ML estimates for known or invented materials.

compound	method	remark	work per unit area to separate the interface without relaxation [J/m^2]
Sb3Pb on amorphous HfSiO4	ML-r²SCAN	a learned potential made the glass	0.20
crystalline Zr3TiN4/a-Al2O3 interface	ML-r²SCAN	a learned potential made the glass	1.63
Zn3Mo/a-SiO2 interface	ML-r²SCAN	a learned potential made the glass	0.24
WAl/a-HfO2 interface	ML-r²SCAN	a learned potential made the glass	2.22
Ir3Mg/a-SiO2 interface	ML-r²SCAN	a learned potential made the glass	1.31
Pt3Cr on amorphous ZrO2 with 7 O/nm² between them	ML-r²SCAN	a learned potential made the glass	2.66
Ba3Ir/a-ZrO2 interface, with 4.5 O/nm² at the interface	ML-r²SCAN	a learned potential made the glass	2.84
Sb3Al/a-Al2O3 interface	ML-r²SCAN	a learned potential made the glass	0.92
Tc3Al/a-Al2O3 interface	ML-r²SCAN	a learned potential made the glass	1.93
crystalline PdRe/a-HfO2 interface, with 4.5 O/nm² at the interface	ML-r²SCAN	a learned potential made the glass	2.33
Zn3V/a-ZrO2 interface	ML-r²SCAN	a learned potential made the glass	1.12
Zr3Ru/a-HfO2 interface, with 7 O/nm² at the interface	ML-r²SCAN	a learned potential made the glass	3.45
crystalline MoTc on amorphous ZrO2 with 2 O/nm² between them	ML-r²SCAN	a learned potential made the glass	2.86
crystalline W3ZrN4 on amorphous HfO2	ML-r²SCAN	a learned potential made the glass	1.50
Sb3Zr/a-ZrO2 interface	ML-r²SCAN	a learned potential made the glass	1.03
Pb3Mg on amorphous ZrO2	ML-r²SCAN	a learned potential made the glass	1.07
crystalline Hf3IrC4/a-ZrO2 interface	ML-r²SCAN	a learned potential made the glass	2.28
crystalline Ti3MoC4 on amorphous ZrO2	ML-r²SCAN	a learned potential made the glass	1.53
Fe3Ga on amorphous ZrO2	ML-r²SCAN	a learned potential made the glass	1.33
crystalline Ir3Sc on amorphous ZrO2	ML-r²SCAN	a learned potential made the glass	3.72
Co3Ti/a-ZrO2 interface	ML-r²SCAN	a learned potential made the glass	2.97
SrGa/a-ZrO2 interface	ML-r²SCAN	a learned potential made the glass	2.59
crystalline Zr3TiN4 on amorphous HfO2	ML-r²SCAN	a learned potential made the glass	2.15
ZrAu3 on amorphous ZrO2	ML-r²SCAN	a learned potential made the glass	2.16
largely disordered Hf3Ba on amorphous Al2O3 with 4.5 O/nm² between them	ML-r²SCAN	a learned potential made the glass	2.96
RuCa/a-Al2O3 interface	ML-r²SCAN	a learned potential made the glass	2.16
crystalline Pd3Mo/a-ZrO2 interface	ML-r²SCAN	a learned potential made the glass	2.03
crystalline Ti3ScN4/a-HfO2 interface, with 4.5 O/nm² at the interface	ML-r²SCAN	a learned potential made the glass	4.76
Mg3Ag/a-ZrO2 interface	ML-r²SCAN	a learned potential made the glass	1.95
crystalline Ru3Pt/a-ZrO2 interface	ML-r²SCAN	a learned potential made the glass	1.57
Mg3Mo/a-ZrO2 interface	ML-r²SCAN	a learned potential made the glass	2.02
Ru3Ir/a-HfO2 interface	ML-r²SCAN	a learned potential made the glass	2.07